Values estimated by a neural network for possibly hypothetical materials:

ML-DD-r²SCANH with spin-orbit coupling run on CaMgZnCdO4 (R3m) finished: predicted VBM–CBM gap = 3.74 eV
ML-HSE06 run on Mg3BaPtO6 (R-3c) finished: predicted VBM–CBM gap = 4.23 eV
ML-HSE06 run on NaY2SbO6 (P2_1/c) finished: high-frequency dielectric constant = 3.47
an ML model of a dielectric-dependent hybrid + spin-orbit coupling run on β-AlxIn1−xGaO3 (x = 0.75)/β-(AlxGa1−x)2O3 (x = 0.375) heterojunction grown on β-Al1.25In0.25Ga0.5O3(010) (remark: this method failed a lab check) finished: valence band step from the second layer to the first layer = 0.01 eV
an ML model of a learned potential run on a-SiMgOx (Si:Mg = 63:37) finished: density (d) = 2.46 g cm⁻³
ML-r²SCAN+rVV10 with HSE06 band edges run on LiH(100) covered by NbIr3(110) (remark: this method failed a lab check) finished: electron injection barrier = 0.95 eV
ML-r²SCAN run on Cs3GdSc2O6 (C2/m) (remark: without LO-TO splitting) finished: highest optical phonon frequency at Γ = 537 cm^-1
ML-RPBE run on Lu2ScAl2PdPt3(10-10) surface (P-62m) finished: energy of hydrogen adsorption with the revised Perdew–Burke–Ernzerhof (RPBE) functional = -0.54 eV
ML-r²SCAN run on Hf2WRu5B2 (P4/mbm) finished: bulk modulus = 284 GPa
ML-r²SCAN run on YNi5Ge (P4/mmm) finished: predicted VBM–CBM gap = 0.00 eV
ML-r²SCAN run on Zn3Co18CuAu6N4 (C2/m) finished: bulk modulus = 188 GPa
an ML model of a learned potential run on a-As–Sb (43 at.% As and 57 at.% Sb) finished: density (d) = 5.64 g cm⁻³
ML-r²SCAN+U run on lithium metaaluminate (P6_3/mmc), at 300 K finished: monoisotopic lattice thermal conductivity = 25.4 W/(m·K)
ML-HSE06 run on Y5SnSe4 (I4/m) finished: predicted VBM–CBM gap = 0.00 eV
ML-r²SCAN run on Cu in Au at 500 K finished: Gibbs free energy of grain boundary segregation = -0.14 eV
ML-r²SCAN+rVV10 run on ReSn2Br12(01-1) surface (P-1) finished: surface energy per unit area = 0.12 J m-2